At the ML-r²SCAN with HSE06's shift level, amorphous Zr36N36Sc28 oxide (remark: a learned potential made the glass; this method failed a lab check) shows an estimated Tauc gap of 4.24 eV.